According to ML-DFT-PBEsol, orthorhombic Y4TaMg5 (Immm, #71) has an electron-phonon resistivity at 300 K of 70 micro-ohm cm.
At the ML-DFT-r2SCAN level, orthorhombic SrY2Co (Imm2, #44) shows a formation energy per atom of 0.08 eV per atom.